Machine-learning estimates, not calculations

At the ML-estimated HSE06 level, S migration by the vacancy mechanism in SiC (P63mc) (4H, on C's site, paired with a vacancy of C, charge -1) shows a migration barrier of 3.75 eV.